These calculated values have been blurred a little, so none is exact.

The approximate r2SCAN data give the ideal work of separation with unrelaxed surfaces for crystalline HfVN₂ on an amorphous HfO₂ substrate, with 2 O/nm² at the interface (remark: a learned potential made the glass) as about 3.80 J m⁻².
With the approximate r2SCAN functional, the segregation energy from bulk Ge for substitutional Pb on the Ge site at the GaAs/Ge(001) interface (0.78×10¹⁴ per cm²) works out to about -0.3 eV.
For Ta on Hf's site next to Zr on Hf's site in monoclinic HfO2 (P21/c), approximate HSE06 gives the association energy (positive if bound) for neutral defects as about -0.02 eV.
Within the approximate PBE0 approximation, the association energy (positive if bound) for V_N¹⁺ + Hᵢ¹⁺ ⇌ (V_N–Hᵢ)²⁺ for a defect pair of a nitrogen monovacancy and hydrogen in an interstitial position (V_N–Hᵢ) in 2H-aluminum nitride (remark: the atom fills the vacancy) takes the value about 0.9 eV.
In the case of a defect pair of a sulfur-on-oxygen substitution and an yttrium-on-hafnium substitution (S_O–Y_Hf) in monoclinic hafnium oxide (P2₁/c) (remark: a level of S_O–Y_Hf may be missing), the association energy (positive if bound) for E_F at the CBM from approximate HSE06 is 0.11 eV.
Note on a defect pair of a phosphorus-on-silicon substitution and a silicon monovacancy (P_Si–V_Si) in low quartz (silica) (remark: P_Si–v_Si(-1) has rearranged away from the named sites; the host may rearrange around P_Si–v_Si(-1); P_Si–v_Si(-3) may not be converged): charge-state transition level (1-/3-) referenced to the VBM with approximate PBE0 is 5.6 eV.
The hole injection barrier for Pt3Sb on amorphous Al2O3 (remark: a learned potential made the glass; doubtful), according to approximate r2SCAN with HSE06 band edges, is 3.49 eV.
If you need the association energy (positive if bound) for Mg_Si⁰ + Hᵢ¹⁺ ⇌ (Mg_Si–Hᵢ)¹⁺ for Mg on Si's site next to interstitial H in alpha-quartz SiO2 (P3221) (remark: the host may rearrange around Mg_Si–H_i(+1); the host may rearrange around Mg_Si(0)), approximate PBE0 gives about 1.70 eV.
Note on AlGaN₂(100) [wurtzite (11-20)] contacted by Pd₃S(001) (remark: this method failed a lab check: a barrier's change between two metals on one substrate): hole injection barrier with approximate r2SCAN+rVV10 with HSE06 band edges is about 2.00 eV.
What does approximate HSE06 give for the association energy (positive if bound) for neutral defects of a defect pair of a calcium-on-hafnium substitution and a zirconium-on-hafnium substitution (Ca_Hf–Zr_Hf) in m-hafnium oxide (remark: the host may rearrange around Ca_Hf–Zr_Hf(0); the host may rearrange around Ca_Hf(0))? -0.26 eV.
When Zr on La's site next to interstitial H in hexagonal La2O3 (P-3m1) is treated with approximate HSE06, the metastable charge-state transition level (1-/2-) under the CBM is 0.33 eV.
Within the approximate r2SCAN with HSE06 band edges approximation, the hole injection barrier for the AlN(0001)/Ir interface (remark: this method failed its lab check) takes the value 2.46 eV.
Going by approximate r2SCAN, the activation energy for diffusion for vacancy-assisted diffusion of substitutional zinc on rhodium sites in fcc rhodium (Fm3̄m) should be about 3.80 eV.
The approximate r2SCAN result for the charge-state transition level (0/1-) referenced to the VBM of P on Si's site next to a vacancy of Si in 3C-SiC (F-43m) (remark: P_Si–v_Si can rearrange into a lower defect) is 1.40 eV.
The approximate HSE06 association energy (positive if bound) for neutral defects for Cl on O's site next to Y on Al's site in alpha-Al2O3 (R-3c) is 1.2 eV.
With exchange and correlation described by approximate r2SCAN, the E(solute at interface) − E(solute in bulk In₀.₅Ga₀.₅P) for interstitial H at the In₀.₅Ga₀.₅P/GaAs(001) interface (1.56×10¹⁴ per cm²) is about 0.04 eV.
The approximate r2SCAN functional places the association energy (positive if bound) for Be_B¹⁻ + C_B¹⁻ ⇌ (Be_B–C_B)²⁻ for a defect pair of a beryllium-on-boron substitution and a carbon-on-boron substitution (Be_B–C_B) in zinc blende boron nitride at about -0.33 eV.
The table lists the approximate r2SCAN E(solute at interface) − E(solute in bulk In₀.₅Ga₀.₅As) for germanium substituted for gallium or indium at the interface between In₀.₅Ga₀.₅As and the InP(001) substrate (1.43×10¹⁴ per cm²) as 0.00 eV.
